Machine-learning estimates, not calculations

Crystal & Theory & Remark & Result \\
\hline
α-W (110)/NiAs-type RhTe (101̄0) & estimated r2SCAN+rVV10 & - & ideal work of separation (W_sep) 3.41 J/m^2 \\
hexagonal Cd (101̄0)/hexagonal YGa₂ (101̄1) & estimated r2SCAN+rVV10 & - & ideal work of separation (W_sep) 1.77 J/m^2 \\
Co (0001)/rutile-type IrO₂ (101) & estimated r2SCAN+rVV10 & this method has passed no lab check, and failed one on pairs that react & separation work 3.27 J/m^2 \\
L12 ScRh₃ (110)/η′-Cu₆Sn₅ (001) & estimated r2SCAN+rVV10 & - & ideal work of separation (W_sep) 3.45 J/m^2 \\
orthorhombic ScGe (111)/orthorhombic Y₃Ge₅ (010) & estimated r2SCAN+rVV10 & - & ideal work of separation (W_sep) 1.57 J/m^2 \\
Ir (111)/orthorhombic perovskite-type YAlO₃ (100) & estimated r2SCAN+rVV10 & this method failed a lab check: a work of adhesion's change between two substrates & separation work 1.45 J/m^2 \\
rhombohedral BiI₃ (011̄2)/tetragonal BaSe₃ (100) & estimated r2SCAN+rVV10 & - & ideal work of separation (W_sep) 0.51 J/m^2 \\
α-Al (111)/cubic LuRh₂ (111) & estimated r2SCAN+rVV10 & - & ideal work of separation (W_sep) 4.32 J/m^2 \\
NaCl-type ThGe (100)/rutile RuO₂ (110) & estimated r2SCAN+rVV10 & - & ideal work of separation (W_sep) 3.38 J/m^2 \\
cubic Mo₃Ge (100)/hexagonal perovskite Ba₅Ta₄O₁₅ (0001) & estimated r2SCAN+rVV10 & this method failed a lab check: work of separation & ideal work of separation (W_sep) 1.14 J/m^2 \\
Zr (0001)/Hf-terminated orthorhombic perovskite-type SrHfO₃ (010) & estimated r2SCAN+rVV10 & this method failed a lab check: a work of adhesion's change between two substrates & separation work 2 J/m^2 \\
cubic ScS (100)/cubic LuPd (100) & estimated r2SCAN+rVV10 & - & ideal work of separation (W_sep) 1.59 J/m^2 \\
hexagonal TaSi₂ (0001)/ε-GaSe (0001) & estimated r2SCAN+rVV10 & this method failed a lab check: work of separation & ideal work of separation (W_sep) 0.56 J/m^2 \\
orthorhombic Ru₂Si (001)/tetragonal TiAl (001) & estimated r2SCAN+rVV10 & - & ideal work of separation (W_sep) 5.05 J/m^2 \\
CaCu5-type ThIr₅ (0001)/rutile IrO₂ (101) & estimated r2SCAN+rVV10 & - & ideal work of separation (W_sep) 3.96 J/m^2 \\
cubic PtAl (110)/cubic AlP (110) & estimated r2SCAN+rVV10 & this method failed a lab check: work of separation & ideal work of separation (W_sep) 2.13 J/m^2 \\
La (001)/Al-terminated γ-LiAlO2-type LiAlO₂ (101) & estimated r2SCAN+rVV10 & this method failed a lab check: a work of adhesion's change between two substrates & separation work 2.01 J/m^2 \\
Zr(0001) on Al-ended LiAlO2(101) (γ-LiAlO2 structure) & estimated r2SCAN+rVV10 & this method failed a lab check: a work of adhesion's change between two substrates & separation work 2.36 J/m^2 \\
L10 NbIr (110)/hexagonal ZrNi₃ (101̄0) & estimated r2SCAN+rVV10 & - & ideal work of separation (W_sep) 4.79 J/m^2 \\
Pnma YCuS2(100) on Pmn21 Cu2MgSiSe4(010) & estimated r2SCAN+rVV10 & - & ideal work of separation (W_sep) 0.71 J/m^2 \\
MoSi2-type TaNi₂ (001)/tetragonal CdAs₂ (100) & estimated r2SCAN+rVV10 & this method failed a lab check: work of separation & ideal work of separation (W_sep) 2.58 J/m^2 \\
orthorhombic Zn₂SnO₄ (100) [spinel (110)]/orthorhombic NaAlF₄ (010) & estimated r2SCAN+rVV10 & - & ideal work of separation (W_sep) 0.68 J/m^2 \\
P63/mmc Be(0001) on Pm-3m YPt3(100) & estimated r2SCAN+rVV10 & - & ideal work of separation (W_sep) 4.59 J/m^2 \\
tetragonal Ti₄O₅ (001)/L-Mg₂NF (001) & estimated r2SCAN+rVV10 & this method failed a lab check: work of separation & ideal work of separation (W_sep) 2.23 J/m^2 \\
Fm-3m Pt(111) on F-43m GaAs(110) & estimated r2SCAN+rVV10 & this method failed a lab check: work of separation & ideal work of separation (W_sep) 2.57 J/m^2 \\
P63/mmc Co(0001) on F-43m SiGe(110) & estimated r2SCAN+rVV10 & this method failed a lab check: work of separation & ideal work of separation (W_sep) 3.08 J/m^2 \\
Cd(0001) on Al2SiO5(001) (andalusite structure) & estimated r2SCAN+rVV10 & this method failed a lab check: a work of adhesion's change between two substrates & separation work 0.52 J/m^2 \\
R-3m TlBiTe2(0001) on P21/c BaO2H2(001) & estimated r2SCAN+rVV10 & - & ideal work of separation (W_sep) 0.46 J/m^2 \\
rhombohedral ZnGeO₃ (0001)/rhombohedral MoS₂ (0001) & estimated r2SCAN+rVV10 & - & ideal work of separation (W_sep) 0.52 J/m^2 \\
Fd-3m Si(100) on Cmce Bi2TeO6(010) & estimated r2SCAN+rVV10 & - & ideal work of separation (W_sep) 3.35 J/m^2 \\
hexagonal ZrB₂ (0001)/rhombohedral Ba₃As₂O₈ (011̄5) & estimated r2SCAN+rVV10 & this method failed a lab check: work of separation & ideal work of separation (W_sep) 2.43 J/m^2 \\
fcc Au (100)/α-MoB (001) & estimated r2SCAN+rVV10 & - & ideal work of separation (W_sep) 2.76 J/m^2 \\